Machine-learning estimates:

We ran ML-HSE06 + SOC on the In<sub>0.0625</sub>Al<sub>0.3125</sub>Ga<sub>0.625</sub>N/AlN interface, (10−10) orientation, at the in-plane lattice constant of ZnO (remark: this method failed a lab check) and found that its hole barrier from the first layer into the second is 0.41 eV.

We ran an ML model of a dielectric-dependent hybrid + SOC on the KTa<sub>0.75</sub>Nb<sub>0.25</sub>O<sub>3</sub>/SrSnO<sub>3</sub> interface, (001) orientation, at the in-plane lattice constant of PbSnO<sub>3</sub> (remark: this method failed a lab check) and found that its hole barrier from the first layer into the second is 0.63 eV.

When the interface between Ru(0001) and sinoite-structured Si<sub>2</sub>N<sub>2</sub>O(010) is calculated with ML-r²SCAN+rVV10 with HSE06 band edges, the electron barrier is 4.25 eV.

When SrTiMnTeO8 (P-1) is calculated with ML-r2SCAN meta-GGA, the hole mass is 7.8 m_e.